According to ML-r²SCAN, a neutral oxygen vacancy defect (VO) in AcScO$_3$ [Pnma] (O-rich) has an E$_{form}$ of 7.07 eV.

According to ML-r²SCAN, a neutral molybdenum vacancy defect (VMo) in MoNi$_{15}$Zn$_4$ [P4/mmm] (Mo-rich) has an E$_{form}$ of 1.89 eV.

At the ML-r²SCAN+rVV10 level, a neutral selenium vacancy defect (VSe) in PdIn$_2$SiSe$_6$ [P3$_1$] (Se-rich) shows an E$_{form}$ of 1.73 eV.

According to ML-r²SCAN+rVV10, a neutral sulfur vacancy defect (VS) in In$_4$Te$_3$S$_3$ [R3m] (S-rich) has an E$_{form}$ of 1.88 eV.

At the ML-r²SCAN level, a neutral nitrogen vacancy defect (VN) in In$_2$SnN$_2$ [P6$_3$/mmc] (N-rich) shows an E$_{form}$ of 0.23 eV.

According to ML-r²SCAN, a neutral oxygen vacancy defect (VO) in K$_2$CuCl$_4$·2H$_2$O [P4$_2$/mnm] (O-rich) has an E$_{form}$ of 3.26 eV.

At the ML-r²SCAN level, a neutral palladium vacancy defect (VPd) in Tb$_3$Pd$_3$Ga$_8$ [Imm2] (Pd-rich) shows an E$_{form}$ of 1.80 eV.

According to ML-r²SCAN, a neutral zirconium vacancy defect (VZr) in ZrNiAg [Cmcm] (Zr-rich) has an E$_{form}$ of 3.61 eV.

At the ML-r²SCAN+rVV10 level, a neutral oxygen vacancy defect (VO) in Pb$_2$GeO$_4$ [P4$_2$/mbc] (O-rich) shows an E$_{form}$ of 3.96 eV.

According to ML-r²SCAN+rVV10, a neutral Rb vacancy in Rb6Te3P2Se3 [P21/c] (Rb-rich) has an E$_{form}$ of 3.18 eV.

At the ML-r²SCAN level, a neutral indium vacancy defect (VIn) in ScNb$_2$Zn$_2$In [Cm] (In-rich) shows an E$_{form}$ of 2.92 eV.

According to ML-r²SCAN, a neutral tin vacancy defect (VSn) in HfSnN$_2$ [R-3m] (Sn-rich) has an E$_{form}$ of -0.27 eV.